Source of all values: a machine-learned model estimating the named method's output, not calculations or measurements. Some random noise has been added.

For the Pd interstitial as a nearest neighbour of one C atom in an interstitial position in HfZrO4 (Pc), we find the estimated HSE06 pair stabilization energy (energy saved by combining two neutral defects into a neutral complex) to be 4.04 eV.
Our estimated HSE06 estimate of the defect-pair binding energy (all species neutral, positive for attraction) for Au at an interstitial site and the Hf_i defect side by side in Al2O3 (C2/m) is 3.4 eV.
For P occupying one Ge site directly beside the Sc interstitial in quartz-type GeO2, estimated HSE06 gives the pair stabilization energy (energy saved by combining two neutral defects into a neutral complex) as 0.3 eV.
For a single Na interstitial and As substituting for In in adjacent positions in the In2O3 (Ia-3) lattice, the pairing energy (isolated neutral defects minus neutral pair, positive if bound) expected from estimated HSE06 is 0.8 eV.
Density functional theory with estimated HSE06 puts the pair binding energy (energy of the isolated neutral defects minus that of the neutral pair) for one Al atom in an interstitial position in the first coordination shell of the Li_Zn substitutional defect in ZnTe at 2.11 eV.
For the first-neighbour pair formed by substitutional B on the C site and W at an interstitial site in diamond, we find the estimated HSE06 binding energy (cost of moving the two defects far apart, all species neutral) to be 5.00 eV.
The complex binding energy (sum of the two neutral formation energies minus that of the neutral pair) that estimated HSE06 assigns to the nearest-neighbour configuration of Cd substituting for Zn and one Zn atom in an interstitial position in crystalline InGaZnO4, with Ga and Zn ordered in rows is 0.6 eV.
For the nearest-neighbour configuration of Pt on the Zn sublattice and one Bi atom in place of a host S atom in ZnS (F-43m) (remark: all defects neutral), estimated HSE06 gives the pair binding energy as 3.5 eV.
For ZrO2 with Sb occupying one O site sitting right next to substitutional P on the Zr site, the estimated HSE06 pair stabilization energy (energy saved by combining two neutral defects into a neutral complex) is 4.1 eV.
For reference, the estimated HSE06 binding energy (cost of moving the two defects far apart, all species neutral) for Bi occupying one O site and substitutional Bi on the O site in adjacent positions in the SrTiO3 (I4/mcm) lattice is 1.4 eV.
For the pair binding energy of one Zn atom in an interstitial position as a nearest neighbour of the As_Y substitutional defect in Y2O3 (Ia-3) (remark: all defects neutral), estimated HSE06 yields 2.8 eV.
Modelling a pair of adjacent defects in zinc-blende ZnTe comprising Si substituting for Zn and substitutional Zr on the Zn site (remark: all defects neutral) with estimated HSE06, one finds that the pairwise binding energy is 0.77 eV.
The value we adopt for the estimated HSE06 pair binding energy (energy of the isolated neutral defects minus that of the neutral pair) of a complex of Li at an interstitial site and one Nb atom in an interstitial position at nearest-neighbour separation in rock-salt MgO is 1.32 eV.
Within estimated HSE06, the binding energy (separated minus paired, all defects neutral) for an interstitial Na atom and the Ba_La substitutional defect on neighbouring sites in rhombohedral LaAlO3 comes to 4.8 eV.
Estimated HSE06 predicts the binding energy (energy released when two neutral defects form a neutral pair) for the first-neighbour pair formed by one Nb atom in an interstitial position and an empty Cd lattice site in CdTe to be 3.4 eV.
Question: For ZnS containing an extra N atom between lattice sites and the Ru_i defect as nearest neighbours, what is the defect binding energy (pair and separate parts all uncharged, positive means bound) in estimated HSE06? Answer: 3.9 eV.
Estimated HSE06 predicts the association energy (energy released on pairing, with all species neutral) for a single O interstitial and substitutional Sb on the O site side by side in quartz-type GeO2 to be 2.50 eV.
Going by estimated HSE06, the pair binding energy for the 1NN complex of P on the O sublattice with one Sc atom in place of a host Y atom in Y2O3 (remark: all defects neutral) should be 1.1 eV.
